Surrogate-model predictions

| formula | functional | remark | work of separation [J/m²] |
|---|---|---|---|
| Cmcm ScGe(010) on R-3c Ni3C(01-12) | ML-r2SCAN+rVV10 | - | 3.33 |
| hexagonal BaAg5 (10-10)/hexagonal MoSe2 (0001) stack | ML-r2SCAN+rVV10 | this method failed a lab check: work of separation | 0.89 |
| Ir (001) coating on Ni2Si (101) (Co2Si structure) | ML-r2SCAN+rVV10 | this method has passed no lab check, and failed one on pairs that react | 4.93 |
| cubic MgS (100)/trigonal CaCd2P2 (0001) stack | ML-r2SCAN+rVV10 | - | 0.62 |
| fcc Pt (110)/hexagonal Ho (0001) stack | ML-r2SCAN+rVV10 | - | 5.65 |
| orthorhombic Ir2Si (100)/tetragonal CoPt (001) stack | ML-r2SCAN+rVV10 | - | 5.03 |
| orthorhombic SrSn (010)/tetragonal ZnGeAs2 (110) stack | ML-r2SCAN+rVV10 | this method failed a lab check: work of separation | 1.04 |
| Td-WTe2 (001)/cubic MgAg (111) stack | ML-r2SCAN+rVV10 | - | 0.82 |
| tetragonal MgF2 (110)/cubic RbI (110) stack | ML-r2SCAN+rVV10 | - | 0.37 |
| cubic LiCl (100)/trigonal GeO2 (10-11) stack | ML-r2SCAN+rVV10 | - | 0.89 |
| Im-3m Ta(100) on P63/mmc NbSe2(0001) | ML-r2SCAN+rVV10 | - | 2.64 |
| orthorhombic Ti3B4 (001)/tetragonal Ba2ZrO4 (110) stack | ML-r2SCAN+rVV10 | this method failed a lab check: work of separation | 1.24 |